Estimates for ideal, clean interfaces

* La<sub>2</sub>O<sub>2</sub>Te (101) on top of BeO<sub>2</sub>H<sub>2</sub> (101): surrogate r²SCAN+rVV10 interface separation energy 0.6 J/m2
* Mo<sub>3</sub>Al<sub>2</sub>C (110) on top of TaGe<sub>2</sub> (10-10): surrogate r²SCAN+rVV10 interface separation energy 3.5 J/m2
* RuAl(110) on CdF2(110) (fluorite structure): surrogate r²SCAN+rVV10 (remark: this method failed a lab check: a work of adhesion's change between two substrates) work of interfacial separation per unit area 1.6 J/m2
* Re (10-10) on top of LuMg (111): surrogate r²SCAN+rVV10 interface separation energy 4 J/m2
* FeAl<sub>3</sub>Si<sub>2</sub> (001) on top of ZrTe (10-10): surrogate r²SCAN+rVV10 interface separation energy 1.1 J/m2
* MnPd (001) on top of Pt<sub>2</sub>Te<sub>3</sub> (0001): surrogate r²SCAN+rVV10 interface separation energy 1.7 J/m2
* Ta<sub>5</sub>B<sub>6</sub> (010) on top of CrO<sub>2</sub> (101): surrogate r²SCAN+rVV10 interface separation energy 2.7 J/m2
* I4/mmm NbPd3(112) on P63/mmc Nb2GaC(0001): surrogate r²SCAN+rVV10 interface separation energy 4.7 J/m2
* ZrMo<sub>2</sub> (111) on top of TlBiTe<sub>2</sub> (01-12): surrogate r²SCAN+rVV10 (remark: this method failed a lab check: work of separation) interface separation energy 2.7 J/m2
* Y (0001) on top of W-ended W<sub>2</sub>B (001): surrogate r²SCAN+rVV10 (remark: this method has passed no lab check, and failed one on pairs that react) work of interfacial separation per unit area 3.6 J/m2
* Fm-3m LaH2(111) on P6/mmm TiB2(0001): surrogate r²SCAN+rVV10 interface separation energy 3.3 J/m2
* CuZn (110) on top of Ni<sub>2</sub>Si (100): surrogate r²SCAN+rVV10 (remark: this method has passed no lab check, and failed one on pairs that react) work of interfacial separation per unit area 3 J/m2
* AlB<sub>2</sub> (10-11) on top of Ti<sub>5</sub>Si<sub>3</sub> (10-10): surrogate r²SCAN+rVV10 interface separation energy 3.7 J/m2
* FeNi (001) on top of AlInN<sub>2</sub> (100) [wurtzite (11-20)]: surrogate r²SCAN+rVV10 (remark: this method failed a lab check: work of separation) interface separation energy 3 J/m2
* YNiSb (110) on top of Ga<sub>2</sub>AsP (112) [zincblende (110)]: surrogate r²SCAN+rVV10 interface separation energy 1.5 J/m2
* Ba (110) on top of ReB<sub>2</sub> (11−20): surrogate r²SCAN+rVV10 (remark: this method has passed no lab check, and failed one on pairs that react) work of interfacial separation per unit area 2.4 J/m2
* Ag (100) on top of Nb<sub>5</sub>Te<sub>4</sub> (110): surrogate r²SCAN+rVV10 interface separation energy 1.1 J/m2
* Li (111) on top of SiC (110) (F-43m): surrogate r²SCAN+rVV10 (remark: this method failed a lab check: work of separation) interface separation energy 2.8 J/m2
* SrSe (100) on top of RuTe<sub>2</sub> (100): surrogate r²SCAN+rVV10 interface separation energy 0.5 J/m2
* V (111) on top of TiN (100): surrogate r²SCAN+rVV10 interface separation energy 3.8 J/m2
* FePt (101) on top of Sr<sub>3</sub>P<sub>2</sub>O<sub>8</sub> (0001): surrogate r²SCAN+rVV10 (remark: this method failed a lab check: work of separation) interface separation energy 0.5 J/m2
* ZnSiAs<sub>2</sub> (110) on top of La<sub>2</sub>Zr<sub>2</sub>O<sub>7</sub> (110): surrogate r²SCAN+rVV10 interface separation energy 0.9 J/m2
* Nb (110) on top of PtGe<sub>2</sub> (101): surrogate r²SCAN+rVV10 interface separation energy 3.6 J/m2
* Fd-3m YPt2(111) on Fd-3m LaPt2(111): surrogate r²SCAN+rVV10 interface separation energy 3.8 J/m2
* P-6m2 NbN(10-12) on P-6m2 WN(10-10): surrogate r²SCAN+rVV10 interface separation energy 3.7 J/m2
* Al (111) on top of VB (001): surrogate r²SCAN+rVV10 interface separation energy 3.8 J/m2
* Zr (0001) on top of Ru<sub>2</sub>B<sub>3</sub> (10-10): surrogate r²SCAN+rVV10 interface separation energy 5.4 J/m2
* CuBr (110) on top of KBiS<sub>2</sub> (10-14): surrogate r²SCAN+rVV10 interface separation energy 0.4 J/m2
* MgPd (111) on top of PdCoO<sub>2</sub> (0001): surrogate r²SCAN+rVV10 interface separation energy 3.8 J/m2
* P4/mmm TiAlN2(110) [rock salt (100)] on Pm-3m LiTl(110): surrogate r²SCAN+rVV10 interface separation energy 0.9 J/m2
* Pt<sub>3</sub>Si (11-1) on top of Ta<sub>2</sub>GaC (0001): surrogate r²SCAN+rVV10 interface separation energy 5.4 J/m2
* body-centered cubic W (110) on top of Ba<sub>2</sub>MgWO<sub>6</sub> (111): surrogate r²SCAN+rVV10 (remark: this method failed a lab check: work of separation) interface separation energy 1.4 J/m2